Output of a DFT surrogate for possibly hypothetical materials (not calculations).

We ran ML-r2SCAN+U on a K<sub>2</sub>FeCl<sub>2</sub>F<sub>2</sub>(001) slab (#12) (from the bulk band edges) and found that its ionization energy is 4.82 eV. When the (010) surface of AlGa7O12 (P-1) (from the bulk band edges) is calculated with ML-r²SCAN, the ionization energy is 7.52 eV. We ran ML-HSE06 on the (100) surface of CoP3O9 (P-1) (from the bulk band edges) and found that its ionization energy is 10.23 eV. When the (100) surface of PbNd2Si2Se8 (C2/c) (from the bulk band edges) is calculated with ML-HSE06 (remark: 4f levels left out), the ionization energy is 5.81 eV. When the (101) surface of Sr4AlTaO8 (Cmmm) (from the bulk band edges) is calculated with ML-r²SCAN, the ionization energy is 4.47 eV. We ran ML-HSE06 on a Cu<sub>2</sub>Zr<sub>3</sub>O<sub>8</sub>(110) slab (#12) (from the bulk band edges) and found that its ionization energy is 7.57 eV. We ran ML-r²SCAN on a TaVO<sub>4</sub>(110) slab (#12) (from the bulk band edges) and found that its ionization energy is 5.16 eV. We ran ML-r2SCAN+U on a GaRuO<sub>4</sub>(0001) slab (#164) (from the bulk band edges) and found that its ionization energy is 7.93 eV. We ran ML-HSE06 on a BaPO<sub>3</sub>F(100) slab (#14) (from the bulk band edges) and found that its ionization energy is 6.83 eV. We ran ML-r²SCAN on a LiScO<sub>2</sub>(001) slab (#141) (from the bulk band edges) and found that its ionization energy is 5.22 eV. When the (101) facet of Ti<sub>3</sub>O<sub>5</sub>(SeO<sub>3</sub>) (#1) (from the bulk band edges) is calculated with ML-HSE06, the ionization energy is 8.40 eV. We ran ML-r2SCAN+U on a ScInO<sub>3</sub>(100) slab (#62) (from the bulk band edges) and found that its ionization energy is 6.68 eV. We ran ML-r²SCAN on the (010) surface of RbF·H2O (Pnma) (from the bulk band edges) and found that its ionization energy is 6.55 eV. When a C<sub>3</sub>H<sub>10</sub>CuO<sub>8</sub>(11-1) slab (#12) (from the bulk band edges) is calculated with ML-r²SCAN, the ionization energy is 5.94 eV. We ran ML-r²SCAN on a Ba<sub>9</sub>Sr<sub>6</sub>Ca<sub>2</sub>Cd<sub>3</sub>O<sub>20</sub>(201) slab (#65) (from the bulk band edges) and found that its ionization energy is 3.40 eV. We ran ML-r2SCAN+U on a Fe<sub>3</sub>OF<sub>5</sub>(110) slab (#65) (from the bulk band edges) and found that its ionization energy is 5.42 eV. When a Ni<sub>3</sub>V<sub>2</sub>O<sub>8</sub>(011) slab (#2) (from the bulk band edges) is calculated with ML-r²SCAN, the ionization energy is 7.13 eV. We ran ML-r²SCAN on a BAsO<sub>4</sub>(01-12) slab (#152) (from the bulk band edges) and found that its ionization energy is 9.55 eV. When a MoO<sub>2</sub>F<sub>2</sub>(111) slab (#14) (from the bulk band edges) is calculated with ML-r2SCAN+rVV10, the ionization energy is 9.37 eV. When a KOsF<sub>8</sub>(001) slab (#129) (from the bulk band edges) is calculated with ML-r²SCAN, the ionization energy is 8.24 eV. We ran ML-HSE06 on a CoSi<sub>3</sub>P<sub>3</sub>(102) slab (#4) (from the bulk band edges) and found that its ionization energy is 5.99 eV. When a NaSr<sub>2</sub>Y<sub>2</sub>AsS<sub>4</sub>(112) slab (#12) (from the bulk band edges) is calculated with ML-r2SCAN+rVV10, the ionization energy is 3.92 eV. We ran ML-HSE06 on cubic LiFr2SbCl6(110) (#225) (from the bulk band edges) and found that its ionization energy is 6.65 eV. We ran ML-HSE06 on a RbBePO<sub>4</sub>(010) slab (#33) (from the bulk band edges) and found that its ionization energy is 7.25 eV. We ran ML-r²SCAN on the (001) surface of NaB15 (I212121) (from the bulk band edges) and found that its ionization energy is 4.95 eV. When a MgSe(10-10) slab (#186) (from the bulk band edges) is calculated with ML-HSE06, the ionization energy is 6.95 eV. When a La<sub>2</sub>AgF<sub>8</sub>(010) slab (#12) (from the bulk band edges) is calculated with ML-HSE06, the ionization energy is 8.40 eV. We ran ML-HSE06 on a Li<sub>2</sub>SiS<sub>3</sub>(100) slab (#36) (from the bulk band edges) and found that its ionization energy is 6.54 eV. We ran ML-r²SCAN on a K<sub>4</sub>Na<sub>2</sub>Th<sub>3</sub>As<sub>6</sub>O<sub>24</sub>(001) slab (#14) (from the bulk band edges) and found that its ionization energy is 6.71 eV. We ran ML-HSE06 on a K<sub>2</sub>PtF<sub>4</sub>(100) slab (#14) (from the bulk band edges) and found that its ionization energy is 5.02 eV. When a Lu<sub>6</sub>Si<sub>4</sub>O<sub>17</sub>(001) slab (#13) (from the bulk band edges) is calculated with ML-r²SCAN, the ionization energy is 6.13 eV. When a Li<sub>2</sub>NiO<sub>2</sub>(01-12) slab (#148) (from the bulk band edges) is calculated with ML-HSE06, the ionization energy is 5.05 eV.